{"compound": "a-HfO2–TiO2–Al2O3 (90.4 mol% HfO2, 8.1 mol% TiO2, 1.5 mol% Al2O3)", "method": "ML-r²SCAN", "remark": "a learned potential made the glass", "low-frequency dielectric constant": 19.5}
{"compound": "a-(HfO2)0.71(Al2O3)0.226(Nb2O5)0.065", "method": "ML-r²SCAN", "remark": "a learned potential made the glass", "low-frequency dielectric constant": 16.2}
{"compound": "amorphous Ge42P31Se27", "method": "ML-r²SCAN", "remark": "a learned potential made the glass", "low-frequency dielectric constant": 19.9}
{"compound": "amorphous Ta77La15Si8 oxide", "method": "ML-r²SCAN", "remark": "a learned potential made the glass", "low-frequency dielectric constant": 17.7}
{"compound": "a-Si0.92Te0.08O0.92N0.72", "method": "ML-r²SCAN", "remark": "a learned potential made the glass", "low-frequency dielectric constant": 6.47}
{"compound": "a-(SiO2)0.742(P2O5)0.132(B2O3)0.094(Nb2O5)0.031", "method": "ML-r²SCAN", "remark": "a learned potential made the glass", "low-frequency dielectric constant": 4.36}
{"compound": "amorphous Zn75Mo25 oxide", "method": "ML-r²SCAN", "remark": "a learned potential made the glass", "low-frequency dielectric constant": 14.4}
{"compound": "amorphous Ni46Ge22Sr20Si12 oxide", "method": "ML-r²SCAN", "remark": "a learned potential made the glass", "low-frequency dielectric constant": 10.1}
{"compound": "amorphous K50Si34Co13B3 oxide", "method": "ML-r²SCAN", "remark": "a learned potential made the glass", "low-frequency dielectric constant": 7.03}
{"compound": "a-(Nb2O5)0.52(Al2O3)0.4(Sc2O3)0.08", "method": "ML-r²SCAN", "remark": "a learned potential made the glass", "low-frequency dielectric constant": 16.0}
{"compound": "amorphous Ta36As16P6Te42", "method": "ML-r²SCAN", "remark": "a learned potential made the glass", "low-frequency dielectric constant": 20.7}
{"compound": "a-(HfO2)0.653(SiO2)0.168(MgO)0.126(Ga2O3)0.053", "method": "ML-r²SCAN", "remark": "a learned potential made the glass", "low-frequency dielectric constant": 14.5}
{"compound": "a-Ge26Te42Se32 (at.%)", "method": "ML-r²SCAN", "remark": "a learned potential made the glass", "low-frequency dielectric constant": 15.9}
{"compound": "a-Sb49Te16Se35 (at.%)", "method": "ML-r²SCAN", "remark": "a learned potential made the glass", "low-frequency dielectric constant": 38.3}
{"compound": "a-(HfO2)0.69(ZrO2)0.19(SrO)0.12", "method": "ML-r²SCAN", "remark": "a learned potential made the glass", "low-frequency dielectric constant": 18.9}
{"compound": "a-Sn9Ge18Te4S69 (at.%)", "method": "ML-r²SCAN", "remark": "a learned potential made the glass", "low-frequency dielectric constant": 7.9}
{"compound": "a-Nb0.98Al0.02O1.96N0.35", "method": "ML-r²SCAN", "remark": "a learned potential made the glass", "low-frequency dielectric constant": 27.2}
{"compound": "amorphous P83B17 oxynitride with 10% N", "method": "ML-r²SCAN", "remark": "a learned potential made the glass", "low-frequency dielectric constant": 4.88}
{"compound": "a-Ti49B46H5 (at.%, 2.212 g/cc)", "method": "ML-r²SCAN", "remark": "a learned potential made the glass", "low-frequency dielectric constant": 16.2}
{"compound": "amorphous Ca62Si34Al4 oxynitride with 21% N", "method": "ML-r²SCAN", "remark": "a learned potential made the glass", "low-frequency dielectric constant": 11.8}
{"compound": "a-(WO3)0.372(ZnO)0.34(GeO2)0.223(In2O3)0.064", "method": "ML-r²SCAN", "remark": "a learned potential made the glass", "low-frequency dielectric constant": 10.9}
{"compound": "amorphous W40B32Si20K8 oxide", "method": "ML-r²SCAN", "remark": "a learned potential made the glass", "low-frequency dielectric constant": 6.49}
{"compound": "amorphous Hf74Si19Ti7 oxide", "method": "ML-r²SCAN", "remark": "a learned potential made the glass", "low-frequency dielectric constant": 15.5}
{"compound": "a-Nb54Sb46 (at.%, 2.362 g/cc)", "method": "ML-r²SCAN", "remark": "a learned potential made the glass", "low-frequency dielectric constant": 19.2}